Estimated by a model fitted to DFT

* CdTe, interstitial N, q = -1, zinc-blende: ML-estimated r2SCAN diffusion barrier 0.91 eV
* ZrSiO4 in I41/amd, Pd_int^0, zircon-type: ML-estimated r2SCAN migration energy 0.12 eV
* rock-salt MgO, Mg-site P with an adjacent Mg vacancy [+1]: ML-HSE06 kinetic barrier to long-range diffusion 3 eV
* La2O3, interstitial Co atom [+2], hexagonal: surrogate r2SCAN migration barrier 0.95 eV
* α-quartz SiO2, +2 state of Ag on interstitial sites: ML-r2SCAN migration barrier 0.17 eV
* cuprite Cu2O, Sb in interstitial configuration carrying total charge +1: estimated r2SCAN diffusion barrier 0.59 eV
* YF3, +4 state of Ge on interstitial sites, orthorhombic: ML-predicted r2SCAN migration barrier 1.99 eV
* BN in F-43m, Cr interstitial [+2], zinc-blende: estimated r2SCAN hopping barrier for long-range diffusion 2.4 eV
* Al2O3, 0 state of mobile interstitial Mg, θ-phase: estimated HSE06 migration barrier 0.76 eV
* ZrO2, Mo interstitial with charge +4, monoclinic: estimated HSE06 energy barrier for diffusion (excluding formation) 2.19 eV
* SiC, Si-site Bi with an adjacent Si vacancy [0], 4H: estimated r2SCAN migration barrier 5.28 eV
* GaAs in F-43m, Hf_int with charge 0, zinc-blende: ML-r2SCAN migration energy 1.66 eV
* WS2 in P63/mmc, migration of interstitial bromine, bulk 2H, charge +3: surrogate r2SCAN long-range migration barrier 1.14 eV
* quartz-type GeO2, Mn_int with charge +1: ML-r2SCAN migration barrier 0.3 eV
* SnO2 in P42/mnm, +2 state of mobile interstitial Ta, rutile: ML-estimated HSE06 diffusion barrier 1.58 eV
* NiSi2 in Fm-3m, Ru migration by the vacancy mechanism, fluorite-type, on Si's site, paired with a vacancy of Si: ML-r2SCAN kinetic barrier to long-range diffusion 2.03 eV
* Si in Fd-3m, ruthenium migration by the vacancy mechanism, diamond-cubic, on Si's site, paired with a vacancy of Si, charge -2: ML-r2SCAN activation energy for migration 1.71 eV
* ZnTe in F-43m, F hopping via vacancies, zinc-blende, on Te's site, paired with a vacancy of Te, charge +1: ML-r2SCAN migration barrier 1.92 eV
* ZnS in F-43m, Ti_Zn–V_Zn complex carrying total charge -1, zinc-blende: estimated r2SCAN migration enthalpy 1.51 eV
* ZnO in P63mc, interstitial argon diffusion, wurtzite, charge 0: estimated r2SCAN migration energy 0.7 eV
* fcc Au, Ge on the Au site paired with a Au vacancy: surrogate r2SCAN activation energy for migration 0.29 eV
* Y2O3, P on O moving with a neighbouring V_O carrying total charge +1, bixbyite: ML-predicted HSE06 diffusion barrier 2.02 eV
* anatase TiO2, interstitial Ta atom, q = +3: estimated HSE06 activation energy for migration 1.86 eV
* wurtzite GaN, interstitial Co atoms, q = +3: ML-r2SCAN migration barrier 1.98 eV